Estimated by a model fitted to DFT

We ran ML-hybrid DFT (HSE06) on the nickel–boron complex (NiIn–BIn) in indium phosphide (InP) (remark: shallow levels aren't counted) and found that its transition level above valence band (+1/0) is 0.09 eV.

We ran estimated hybrid DFT (HSE06) on the cobalt–beryllium complex (Co_i–Be_C) in 4H-SiC (remark: shallow levels aren't counted) and found that its transition level above valence band (0/-1) is 1.83 eV.

When the hydrogen–niobium complex (H_i–Nb_Al) in alpha-Al2O3 (space group R-3c) is calculated with estimated hybrid DFT (HSE06) (remark: shallow levels aren't counted), the transition level above valence band (-1/-2) is 7.65 eV.

We ran surrogate hybrid DFT (HSE06) on the sodium–vacancy complex (Na_i–V_N) in sinoite (Si2N2O) (remark: shallow levels aren't counted) and found that its transition level above valence band (+2/+1) is 1.86 eV.